Properties predicted by machine learning for possibly hypothetical materials (not simulated directly):

formula; symmetry; case; theory; remark; result
interface between Mg3Be and a-HfO2; -; -; ML-r²SCAN; "a learned potential made the glass; this method failed a lab check"; effective metal work function 3.31 eV
ErBi2O4Cl; P4/mmm; (102) surface, from the bulk band edges; ML-HSE06; 4f levels left out; VBM depth below vacuum 6.41 eV
triclinic Ba3Ag intermetallic; P1, #1; (1 0 1) face; ML-r²SCAN; -; E_surf 0.34 J m⁻²
a-B0.7Nb0.3O1.8/ML WSe2 gate stack; -; -; ML-r2SCAN with hybrid band edges; "a learned potential made the glass; this method failed a lab check"; conduction band offset (CBO, barrier for electrons) 0.26 eV
trigonal Ni2AgF6 (nickel silver fluoride); P3_121, #152; -; ML-HSE06; -; optical dielectric constant 3.12
MgS/In0.4375Al0.375Ga0.1875P heterojunction on a (110) GaAs substrate; -; -; ML-HSE06 + spin-orbit coupling; this method failed a lab check; CBO (In0.4375Al0.375Ga0.1875P − MgS) -0.32 eV
monoclinic Au2C2N3Br3F5; C2/c, #15; -; ML-r2SCAN+U; without LO-TO splitting; highest phonon wavenumber at q = 0 (without LO–TO splitting) 2048 cm-1
triclinic Cu(AsO3)2; P-1, #2; -; ML-r2SCAN+rVV10; without LO-TO splitting; highest phonon wavenumber at q = 0 (without LO–TO splitting) 883 cm-1
BaPtO3 (110) (Pm-3m) with a L12 Ni3Si (100) overlayer, coincidence cell 2; -; -; ML-r2SCAN+rVV10; this method failed a lab check; work of separation 3.03 J m⁻²
(1 1 0)-oriented tetragonal Zn2SiO4 surface; P4_122, #91; -; ML-r²SCAN; -; VBM depth below vacuum 6.23 eV
tetragonal MnS (manganese sulfide); P4_2/m, #84; Mn_i diffusion, ion charge: 2, path: the easiest; ML-HSE06 on a learned potential's paths; -; activation energy for migration 0.77 eV
Ba2Sr8Cu5Ir; P-6m2; -; ML-r2SCAN+rVV10, from the Fermi surface; -; average plasma frequency ω_p 1.90 eV
a-SiO2/(Ge,Tb)O_x/a-HfO2 (Ge:Tb = 50:50 in the interlayer); -; -; ML-r²SCAN; "a learned potential made the glass; this method failed a lab check; the HfO2 is largely crystalline"; threshold voltage shift -0.209 V
Ga0.9375Al0.0625N/In0.4375Al0.5625N heterojunction on a (0001) GaN substrate; -; -; ML-HSE06 + spin-orbit coupling; this method failed a lab check; CBO (Al0.5625In0.4375N − Al0.0625Ga0.9375N) -0.53 eV
amorphous Si64Bi19B17 oxide; -; -; ML-r2SCAN+rVV10; a learned potential made the glass; mass density ρ_m 3.50 g/cm^3
Hf2TcO6; Imm2; -; ML-r²SCAN; -; elastic shear modulus 100 GPa